Learned estimates of DFT results for possibly hypothetical materials (not first-principles results):

Task: estimate the ML-r2SCAN, against HSE06's band edges result for interstitial H in Tl2LiAsS4 [I-4].
Answer: ionization energy of the deepest defect level, measured from the nearer band edge 0.94 eV

Q: What does ML-r2SCAN give for Al3In4Ag8Ge [P3m1, no. 156]?
A: The E_coh with spin-orbit coupling is 2.92 eV/atom.

Task: estimate the ML-r2SCAN+rVV10 result for amorphous Zr62Zn23Al15 oxide (remark: a learned potential made the glass).
Answer: average bond length d_avg 2.070 Å

Task: estimate the ML-r2SCAN result for LaPd5Al2 [Immm, no. 71].
Answer: spectral reflectance R(λ) at 550 nm 56.8 %

Q: What does ML-r2SCAN give for HfPdAu [I4mm, no. 107]?
A: The ε_1 at 633 nm is 11.4.

Q: What does ML-r2SCAN give for MnNbFeSi [F-43m, no. 216]?
A: The largest thin-film piezoelectric coefficient e_31,f is 0.44 C m⁻².

Task: estimate the ML-r2SCAN + spin-orbit coupling result for Na8P2S [Immm, no. 71].
Answer: spin-orbit-induced spin splitting in the valence band 0.00 meV

Q: What does ML-r2SCAN+rVV10 give for Zn2AsN3 [Cmc2_1, no. 36]?
A: The mean atomic volume is 11.4 A^3/atom.

Q: What does ML-r2SCAN+rVV10 give for amorphous Hf37Sn35Ag28 oxide (remark: a learned potential made the glass)?
A: The average number of nearest neighbors per cation is 5.85.

Task: estimate the ML-r2SCAN result for MnAlMg [I4/mmm, no. 139].
Answer: net magnetic moment μ 0.000 μB/atom

Q: What does ML-r2SCAN give for the Nb3Al2C(1 0 0) surface [P4_132, no. 213]?
A: The direction-averaged surface stress (tensile positive) is 1.61 N/m.

Task: estimate the ML-r2SCAN result for MnZn3Ag3Au6 [I4/mmm, no. 139].
Answer: square root of the mean-square Fermi velocity 10.4 ×10⁵ m/s

Q: What does ML-r2SCAN give for Ta3Ge2O2 [P6_3/mmc, no. 194]?
A: The net magnetic moment μ is 0.000 μB/atom.

Task: estimate the ML-HSE06 + spin-orbit coupling result for the Si0.0625Ge0.9375/Zn0.4375Cd0.1875Mg0.375S heterojunction (substrate: GaAs0.5625Sb0.4375(110)).
Answer: estimated bandgap of the first layer 0.292 eV

Task: estimate the ML-r2SCAN+U result for ordered Ba0.5Sr0.5F2 [I4_1/amd, no. 141].
Answer: Θ_D from the first moment of the phonon DOS 379 K

Q: What does ML-r2SCAN give for KTlRuF6 [I-4m2, no. 119]?
A: The mean atomic volume is 17.6 A^3/atom.